Estimated by a model fitted to DFT

With ML-estimated r2SCAN+rVV10, we obtain for tetragonal TiAl₃(001) on fluorite-type NiSi₂(111) an ideal work of separation (W_sep) of 2.93 J/m².
With ML-estimated r2SCAN+rVV10, we obtain for rock salt-structured TaN(001) with a Rh(001) overlayer (remark: this method has passed no lab check, and failed one on pairs that react) a separation work of 4.42 J/m².